Estimates from a network trained on simulations for known or invented materials (not calculations).

[ML-RPBE] Ta2Nb2Mo3C8 (space group P-31m, No. 162), (10-10)-oriented surface: O adsorption energy (RPBE) = -0.82 eV
[an ML model of the study of adsorption in HSE06 (starting from r2SCAN+rVV10's structures)] Al2SbAs (space group I-42d, No. 122), (110)-oriented surface: E_ad of O using HSE06 = 0.08 eV
[an ML model of the study of adsorption in HSE06 (starting from r2SCAN's structures)] LuHfGe (space group Pnma), (101) surface: E_ad of Cl using HSE06 = -3.07 eV
[ML-RPBE] Th7Si3O20 (space group P-1, No. 2), (001)-oriented surface: H adsorption energy (RPBE) = 1.31 eV